Within ML-r2SCAN meta-GGA, Sr3Cu2Sb2Pd7 (space group Pc) is found to have a plasma energy of 2.90 eV. $\mathrm{Zr_{i}}$ migration in rhombohedral C$_6$MoNb$_2$Zr$_3$ (space group R3m) (path: the easiest) was studied in ML-r2SCAN on a learned potential's paths, where its migration energy equals 1.24 eV.